Ba₄TiNb₃O₁₂ (102) (P4/mmm) by ML-DFT (r2SCAN) → surface energy 1.31 J m-2